# A fitted model's guesses for possibly hypothetical materials (not first-principles results)

We ran ML-r²SCAN on Cs4Hf3O7(O2) (space group P-1) (at 300 K) and found that its isotopically pure lattice thermal conductivity is 1.08 W/mK.

We ran ML-r2SCAN+rVV10 with HSE06 band edges on Ru(0001) bonded to HfSiO$_{4}$(100) (zircon structure) and found that its electron Schottky barrier is 2.89 eV.

We ran ML-GW (G₀W₀@r2SCAN) on TbLuH$_{4}$BrCl (space group No. 166) (remark: 4f levels left out) and found that its estimated bandgap energy is 3.21 eV.

When a-SiO$_{2}$/a-HfO$_{2}$ (oxide layer: 75% B + 25% Tc) is calculated with ML-r²SCAN (remark: a learned potential made the glass; this method failed a lab check; the HfO2 is largely crystalline), the ΔV$_{th}$ is -0.252 V.